ML-DFT (r2SCAN) gives Rh3PdZn4 (P4/mmm) an imaginary part of the interband dielectric function at 0.75 eV of 24.0.
ML-DFT (r2SCAN) predicts that MoRe<sub>5</sub>B<sub>2</sub> (No. 38) has an imaginary part of the interband dielectric function at 0.75 eV of 54.
ML-DFT (r2SCAN) predicts that LaHfAu<sub>6</sub> (No. 44) has an imaginary part of the interband dielectric function at 0.75 eV of 43.5.
ML-DFT (r2SCAN) gives In<sub>2</sub>Cu<sub>5</sub>AgPt<sub>4</sub> (No. 71) an imaginary part of the interband dielectric function at 0.75 eV of 47.6.
ML-DFT (r2SCAN) predicts that Al<sub>3</sub>Fe<sub>3</sub>BiPt<sub>9</sub> (No. 12) has an imaginary part of the interband dielectric function at 0.75 eV of 50.8.
ML-DFT (r2SCAN) predicts that Y<sub>3</sub>HfRh<sub>4</sub> (No. 123) has an imaginary part of the interband dielectric function at 0.75 eV of 44.2.
ML-r²SCAN+rVV10 gives Sr2SbAs (Cm) an imaginary part of the interband dielectric function at 0.75 eV of 1.47.
ML-DFT (r2SCAN) gives Co<sub>32</sub>Pt<sub>3</sub>Rh (No. 139) an imaginary part of the interband dielectric function at 0.75 eV of 57.
ML-DFT (r2SCAN) predicts that MgSc2Ge9 (R-3m) has an imaginary part of the interband dielectric function at 0.75 eV of 53.
ML-DFT (r2SCAN) predicts that Ba3Mg4Ga4 (Immm) has an imaginary part of the interband dielectric function at 0.75 eV of 27.2.
ML-DFT (r2SCAN) predicts that ZrErSn<sub>4</sub> (No. 160) has an imaginary part of the interband dielectric function at 0.75 eV of 41.5.
ML-DFT (r2SCAN) predicts that Hf<sub>4</sub>ZnC<sub>3</sub>Bi (No. 11) has an imaginary part of the interband dielectric function at 0.75 eV of 39.6.
ML-DFT (r2SCAN) predicts that GeCoNiPt (No. 47) has an imaginary part of the interband dielectric function at 0.75 eV of 36.9.
ML-DFT (r2SCAN) gives Al<sub>3</sub>Pd (No. 194) an imaginary part of the interband dielectric function at 0.75 eV of 29.9.
ML-DFT (r2SCAN) predicts that Ti<sub>4</sub>CuZn (No. 123) has an imaginary part of the interband dielectric function at 0.75 eV of 36.4.
ML-DFT (r2SCAN) gives Ta<sub>2</sub>CSn (No. 166) an imaginary part of the interband dielectric function at 0.75 eV of 45.0.